Estimates for ideal, clean interfaces

When C2/m Hf2Te(100) on Cmcm CaAg(010) is calculated with surrogate r2SCAN+rVV10, the work of separation is 1.3 J/m².
When an Amm2 BaTiO3(010)/P63/mmc SrIn2P2(10-10) junction is calculated with surrogate r2SCAN+rVV10, the work of separation is 0.6 J/m².
When a Pm-3n V3Si(110)/P-6m2 TaN(10-11) junction is calculated with surrogate r2SCAN+rVV10, the work of separation is 4.5 J/m².
When a P42/mnm V8N(100)/Fm-3m MgSe(100) junction is calculated with surrogate r2SCAN+rVV10 (remark: this method failed a lab check: work of separation), the work of separation is 1.9 J/m².
We ran surrogate r2SCAN+rVV10 on LiYF4(112) with a Sn(100) overlayer (remark: this method failed a lab check: a work of adhesion's change between two substrates) and found that its work of separation is 0.3 J/m².
We ran surrogate r2SCAN+rVV10 on C2/m NbSb2(10-1) on C2/c CaGa4O7(100) (remark: this method failed a lab check: work of separation) and found that its work of separation is 1 J/m².
When a P63/mmc Ti(0001)/Cmcm Hf3AlN(010) junction is calculated with surrogate r2SCAN+rVV10, the work of separation is 4 J/m².
When a P4mm BaTiO3(100)/R-3m LaCuO2(01-12) junction is calculated with surrogate r2SCAN+rVV10, the work of separation is 1.6 J/m².
We ran surrogate r2SCAN+rVV10 on a Fm-3m Co2MnGe(100)/I4/mmm Ba2ZnN2(101) junction (remark: this method failed a lab check: work of separation) and found that its work of separation is 1.1 J/m².
When P4/mmm CoPt(001) on I-43m Ca4Al6O13(100) is calculated with surrogate r2SCAN+rVV10 (remark: this method failed a lab check: work of separation), the work of separation is 0.7 J/m².
When Pm-3m TiTc(111) on Fm-3m NiSi2(111) is calculated with surrogate r2SCAN+rVV10, the work of separation is 4.7 J/m².
When a Fd-3m Ti2C(111)/Fd-3m Ge(111) junction is calculated with surrogate r2SCAN+rVV10 (remark: this method failed a lab check: work of separation), the work of separation is 3.5 J/m².
When a P63/mmc Ti(0001)/I4/mcm Ta2B(101) junction is calculated with surrogate r2SCAN+rVV10, the work of separation is 4.8 J/m².
When F-43m ScPdSb(100) on F-43m BN(111)A is calculated with surrogate r2SCAN+rVV10, the work of separation is 2.1 J/m².
When a Pm-3m CoAl(100)/Pa-3 RuTe2(100) junction is calculated with surrogate r2SCAN+rVV10 (remark: this method failed a lab check: work of separation), the work of separation is 3 J/m².
We ran surrogate r2SCAN+rVV10 on Pnma Ni3B(010) on Pm-3m AuZn(100) and found that its work of separation is 4 J/m².
We ran surrogate r2SCAN+rVV10 on NiGe(011) with a La(001) overlayer (remark: this method has passed no lab check, and failed one on pairs that react) and found that its work of separation is 2.8 J/m².
We ran surrogate r2SCAN+rVV10 on I41/amd Sn(110) on Fm-3m Xe(111) (remark: this method failed a lab check: work of separation) and found that its work of separation is 0.2 J/m².
When a Cmcm Sr2Ta2O7(010)/F-43m AlP(100) junction is calculated with surrogate r2SCAN+rVV10, the work of separation is 1.1 J/m².
When a P63/mmc AgAlO2(10-10)/Fm-3m SrF2(110) junction is calculated with surrogate r2SCAN+rVV10, the work of separation is 0.6 J/m².
When a Cmcm SrSn(111)/Fm-3m Pt(100) junction is calculated with surrogate r2SCAN+rVV10, the work of separation is 3.3 J/m².
When an I-43d Y2C3(100)/P6/mmm NbAu2(11-20) junction is calculated with surrogate r2SCAN+rVV10, the work of separation is 2.7 J/m².
When a Pm-3m YZn(111)/Fd-3m Pd13Te3(111) junction is calculated with surrogate r2SCAN+rVV10, the work of separation is 4.2 J/m².
We ran surrogate r2SCAN+rVV10 on Sr-terminated SrMoO3(001) with a Cu3Au(111) overlayer (remark: this method has passed no lab check, and failed one on pairs that react) and found that its work of separation is 1.3 J/m².
We ran surrogate r2SCAN+rVV10 on Pm-3m TbHg(110) on I4/mcm Co2B(110) and found that its work of separation is 3.5 J/m².
When R-3m Sb(01-15) on P63/mmc C(0001) is calculated with surrogate r2SCAN+rVV10, the work of separation is 0.2 J/m².
We ran surrogate r2SCAN+rVV10 on a P63mc CdBr2(0001)/Pnma BaI2(001) junction and found that its work of separation is 0.2 J/m².
When a P63/mmc Na3Sb(0001)/P-3m1 CaMg2Sb2(0001) junction is calculated with surrogate r2SCAN+rVV10, the work of separation is 0.6 J/m².
When an I-4 BPO4(100)/Fm-3m LiI(100) junction is calculated with surrogate r2SCAN+rVV10, the work of separation is 0.3 J/m².
We ran surrogate r2SCAN+rVV10 on a Fd-3m Ti2C(110)/R-3m KNdS2(10-14) junction (remark: this method failed a lab check: work of separation) and found that its work of separation is 1.6 J/m².
We ran surrogate r2SCAN+rVV10 on a Fm-3m NaH(100)/R-3m SrCN2(11-20) junction and found that its work of separation is 0.4 J/m².
We ran surrogate r2SCAN+rVV10 on a Pm-3n Mo3Si(110)/Pnma Co2Si(100) junction and found that its work of separation is 5.5 J/m².